ML estimates

| Compound | Symmetry | Theory | Refractive index in the long-wavelength limit |
|---|---|---|---|
| AuSbS2 | P-1, No. 2 | ML-r²SCAN shifted to the HSE06 gap | 3.04 |
| iron(IV) fluoride | P2_12_12, No. 18 | ML-r²SCAN shifted to the HSE06 gap | 1.83 |
| K5ErMo4O16 | P2/c | ML-r²SCAN shifted to the HSE06 gap | 1.84 |
| AgMg4As2P | P1, No. 1 | ML-r²SCAN+rVV10 shifted to the HSE06 gap | 2.99 |
| CsLiBiF6 | P-31c, No. 163 | ML-r²SCAN shifted to the HSE06 gap | 1.518 |
| Sb(TeO3)Cl | Pnma, No. 62 | ML-r²SCAN+rVV10 shifted to the HSE06 gap | 2.10 |
| Cu2Ga2O5 | Pna2_1, No. 33 | ML-r²SCAN shifted to the HSE06 gap | 2.02 |
| C7H6O2S5 | P2_1, No. 4 | ML-r²SCAN+rVV10 shifted to the HSE06 gap | 1.98 |